Estimated by a model fitted to DFT

Crystal  Method  Work of separation per unit area [J m⁻²]
orthorhombic BiF3 (100) on a trigonal Ce2N2Se (01-11) substrate  ML-r2SCAN+rVV10  1.03